TlPbPSe₄ (space group Pmm2, #25)
functional: ML-r²SCAN + spin-orbit coupling
band gap Eg including spin-orbit coupling (r2SCAN): 1.08 eV